Rough figures, taken from calculations and perturbed at random.

For the conduction band lineup (second layer measured from the first layer) for the In0.5625Ga0.4375P/Al0.5625Ga0.4375As heterojunction (substrate: AlP0.625Sb0.375(001)), the approximate HSE06 + SOC value is 0.20 eV.
Going by approximate dielectric-dependent hybrid + SOC, the conduction band lineup (second layer measured from the first layer) for the LaAl0.5Sc0.5O3/SrZr0.5Sn0.5O3 heterojunction (substrate: GdScO3(001)) (remark: this method failed a lab check: barrier for electrons) should be 0.1 eV.
In approximate dielectric-dependent hybrid + SOC, the conduction band lineup (second layer measured from the first layer) associated with the SrHfO3/PbHf0.5Sn0.5O3 heterojunction (substrate: PbHf0.5Sn0.5O3(001)) (remark: this method failed a lab check: barrier for electrons) is about -1.89 eV.
The conduction band lineup (second layer measured from the first layer) obtained with approximate HSE06 + SOC for the InAs/AlAs0.3125Sb0.6875 heterojunction (substrate: AlAs0.3125Sb0.6875(110)) is about 1.2 eV.
What does approximate HSE06 + SOC give for the conduction band lineup (second layer measured from the first layer) of the In0.25Ga0.75As0.75Sb0.25/Zn0.5Mg0.5Se heterojunction (substrate: InP(110)) (remark: this method failed a lab check: barrier for electrons)? 0.97 eV.
Using approximate HSE06 + SOC, we find that the conduction band lineup (second layer measured from the first layer) for Al0.3125Ga0.6875As0.875Sb0.125/Al0.75Ga0.25As on Al0.75Ga0.25As(001) is -0.18 eV.
The conduction band lineup (second layer measured from the first layer) for the GaAs0.875Sb0.125/In0.25Al0.75P0.9375Sb0.0625 heterojunction (substrate: GaAs(110)), according to approximate HSE06 + SOC, is about 0.0 eV.
In the approximate HSE06 + SOC description of the Zn0.0625Mg0.9375Te/Zn0.3125Mg0.6875Te heterojunction (substrate: Zn0.3125Mg0.6875Te(001)), the conduction band lineup (second layer measured from the first layer) is -0.15 eV.
The entry for the PbHfO3/SrZr0.5Hf0.5O3 heterojunction (substrate: SrZr0.5Hf0.5O3(001)) (remark: this method failed a lab check: barrier for electrons) records the approximate dielectric-dependent hybrid + SOC conduction band lineup (second layer measured from the first layer) as about 1.16 eV.
For Si0.53125Ge0.46875/Ge on Ge(110), the approximate HSE06 + SOC conduction band lineup (second layer measured from the first layer) is about -0.09 eV.
As for the Hg0.125Mg0.875S/Ge0.96875Sn0.03125 heterojunction (substrate: Ge(110)) (remark: this method failed a lab check: barrier for electrons), the conduction band lineup (second layer measured from the first layer) with approximate HSE06 + SOC comes out at about -0.26 eV.
Applied to the YScO3/SrHf0.5Ti0.5O3 heterojunction (substrate: SrTiO3(001)) (remark: this method failed a lab check: barrier for electrons), approximate dielectric-dependent hybrid + SOC gives the conduction band lineup (second layer measured from the first layer) as about -2.39 eV.
If you need the conduction band lineup (second layer measured from the first layer) for the In0.5Al0.5As0.125P0.875/AlAs heterojunction (substrate: GaAs(001)), approximate HSE06 + SOC gives -0.13 eV.
